The following values are all machine-learning estimates of the named functional's results, rather than calculations or measurements. Some random noise has been added.

The value we adopt for the surrogate r2SCAN+rVV10 relaxed work of separation (impurity left on the energetically preferred surface) of W(110) on Sc2O3(110) (bixbyite structure) with N at a dose of 8.8e14 cm^-2 where the two meet (remark: this method failed a lab check: a work of adhesion's change between two substrates) is about 1.6 J/m².
According to surrogate r2SCAN+rVV10, the separation energy per unit area (after relaxation, impurity kept on the side that minimizes the energy) for Co2Si-type Ni2Si(100) covered first with Cr at a dose of 9.0e14 cm^-2 and then with Ta(110) (remark: this method has passed no lab check, and failed one on pairs that react) equals about 4.7 J/m2.
As for MnP-type IrSi(011) covered first with 9.0 atoms/nm² of O and then with Ru(0001) (remark: not checked against measurements), the relaxed work of separation (cost per unit area of detaching the film, with the impurity on the more favourable face) with surrogate r2SCAN comes out at 1.01 J/m2.
Going by surrogate r2SCAN, the work of separation (relaxed separated slabs minus the joined interface, per unit area, with the impurity on its preferred side) for the interface between TiAl(101) and La2SiO5(-101) (X1 oxyorthosilicate structure) containing a sheet density of 1.2e15 B atoms per cm² (remark: not checked against measurements) should be about 0.95 J/m².
This section concerns Bi(0001) on tungsten carbide-type TaN(10-10) with 9.9 atoms/nm² of H trapped beneath the film (remark: this method has passed no lab check, and failed one on pairs that react), whose work of separation (relaxed separated slabs minus the joined interface, per unit area, with the impurity on its preferred side) in surrogate r2SCAN+rVV10 is 0.3 J/m2.
Within surrogate r2SCAN, the work of adhesion (energy per area to part the interface into relaxed surfaces, leaving the impurity where the energy is lower) for a film of Ag(001) on cubic perovskite-type SrMoO3(110) with B at an areal density of 9.8 nm^-2 at the interface (remark: not checked against measurements) comes to 1.5 J/m2.
What does surrogate r2SCAN give for the relaxed separation work of LiNbO3(11-20) (lithium niobate structure) covered first with O at a coverage of 1/4 ML and then with Pb(001) (remark: not checked against measurements)? about 0.7 J/m2.
We consider the Ga(010)-on-Ta-ended TaN(10-11) (tungsten carbide structure) interface carrying a sheet density of 8.2e14 B atoms per cm² (remark: this method has passed no lab check, and failed one on pairs that react), for which the surrogate r2SCAN+rVV10 relaxed work of separation (impurity left on the energetically preferred surface) is 2.91 J/m².
The entry for CoAl(110) on FeB-type ZrSi(111) with 1.0e15 atoms/cm² of H where the two meet (remark: not checked against measurements) records the surrogate r2SCAN impurity-modified work of separation as 1.6 J/m².
Method: surrogate r2SCAN; property: interfacial work of separation (both surfaces relaxed, impurity retained by the one that binds it more strongly); structure: the Pt(001)/TeO2(101) (paratellurite structure) interface after the addition of 4.6 F atoms per square nanometre (remark: not checked against measurements); value: about 0.3 J/m².
